Estimates for ideal, clean interfaces

cubic copper niobium sulfide (100) grown on rock-salt lithium fluoride (100)
functional: surrogate r2SCAN+rVV10
ideal work of separation: 0.42 J/m^2

rhombohedral PdCoO2(0001) grown on hexagonal silicon nitride (10-10)
functional: surrogate r2SCAN+rVV10
remark: this method failed a lab check: work of separation
ideal work of separation: 3.94 J/m^2

fluorite-type nickel disilicide (110) grown on cubic barium fluoride (111)
functional: surrogate r2SCAN+rVV10
remark: this method failed a lab check: work of separation
ideal work of separation: 0.39 J/m^2

cubic Sc3InN(111) grown on trigonal Li2CeP2(0001)
functional: surrogate r2SCAN+rVV10
remark: this method failed a lab check: work of separation
ideal work of separation: 1.38 J/m^2

bcc tungsten(110) grown on orthorhombic CaAg(001)
functional: surrogate r2SCAN+rVV10
ideal work of separation: 2.43 J/m^2

I-42m Cu2WS4(001) on P63mc ZnO(10-10)
functional: surrogate r2SCAN+rVV10
ideal work of separation: 0.42 J/m^2

bcc lithium(111) grown on rhombohedral Ba3As2O8(0001)
functional: surrogate r2SCAN+rVV10
remark: this method failed a lab check: work of separation
ideal work of separation: 0.75 J/m^2

α2-Ti3Al(0001) grown on trigonal Ni2In3(0001)
functional: surrogate r2SCAN+rVV10
ideal work of separation: 2.69 J/m^2

cubic dititanium carbide (110) grown on α-Pt2Si(101)
functional: surrogate r2SCAN+rVV10
ideal work of separation: 4.46 J/m^2

cubic indium antimonide (100) grown on tetragonal CdZnTe2(100) [zincblende (110)]
functional: surrogate r2SCAN+rVV10
ideal work of separation: 0.5 J/m^2

cubic YMg(111) grown on pyrite-type palladium diantimonide (100)
functional: surrogate r2SCAN+rVV10
ideal work of separation: 2.76 J/m^2

tantalum nitride (10-11) [P-6m2] grown on orthorhombic silicon diselenide (110)
functional: surrogate r2SCAN+rVV10
remark: this method failed a lab check: work of separation
ideal work of separation: 2.02 J/m^2